Surrogate-model predictions for real and hypothetical materials (not first-principles results):

When CoPt(001)/RuAl(110) is calculated with ML-r2SCAN+rVV10 (remark: this method failed a lab check), the ideal work of separation is 4.88 J m⁻².